Provenance: each value below was estimated by a machine-learned model emulating the named method, and none was calculated or measured. Some random noise has been added.

For substitutional Zn at the buried interface of Zr5Te4-covered Si(110) (remark: an idealized interface), the ML-estimated r2SCAN minimum segregation energy (interface minus semiconductor interior, at the most favourable site) is about -1.64 eV.
Property: work of separation after relaxation; system: the Au(001)/rock salt-type TaC(001) junction incorporating 1.11 ML of C (remark: this method has passed no lab check, and failed one on pairs that react); ML-estimated r2SCAN+rVV10 value: 1.0 J/m2.
The ML-estimated HSE06 value of the neutral-pair binding energy (positive when the pair is more stable than its separate neutral parts) for a pair of adjacent defects in monolayer WSe2 comprising one S atom in place of a host Se atom and Fe on the W sublattice is 0.11 eV.
With exchange and correlation described by ML-estimated HSE06, the pairing energy (isolated neutral defects minus neutral pair, positive if bound) for S on the Ge sublattice and a single S atom replacing Si in adjacent positions in the SiGe, ordered as zinc blende (the real alloy is random) lattice is 2.4 eV.
The value we adopt for the ML-estimated r2SCAN+rVV10 work of separation (relaxed, with the impurity staying on whichever surface gives the lower energy) of Co(0001) on ThO2(111) (fluorite structure) with N impurities at 6.3e14 cm⁻² between them (remark: this method failed a lab check: a work of adhesion's change between two substrates) is 0.7 J/m².
This section concerns zinc-blende ZnTe containing an interstitial Li atom and C on the Te sublattice as nearest neighbours, whose neutral complex binding energy in ML-estimated HSE06 is 2.4 eV.
The ML-estimated HSE06 binding energy (separated minus paired, all defects neutral) for the 1NN complex of a single W interstitial with a single Pt atom replacing Si in Si (Fd-3m) is 1.8 eV.
Going by ML-estimated r2SCAN+rVV10, the relaxed interfacial work of separation for the Pb(001)/TaSi2(10-11) (C40 structure) interface with an amount of N equivalent to 1.56 ML (remark: this method has passed no lab check, and failed one on pairs that react) should be 0.5 J/m2.
Note that the ML-estimated r2SCAN dopant segregation energy for the VPt3/SiGe(001) heterointerface hosting S substituting for Si (remark: an idealized interface) is -2.28 eV.
Estimated binding energy (drop in energy from two distant neutral defects to one neutral pair) for silicon with the O interstitial sitting right next to the Au-on-Si substitution (ML-estimated HSE06): about 0.45 eV.
Going by ML-estimated r2SCAN, the segregation energy (final minus initial energy as the dopant leaves the semiconductor interior for the best interface site) for the Sb-on-Si substitution sitting between the YSb film and the SiGe(110) surface (remark: an idealized interface) should be -1.7 eV.
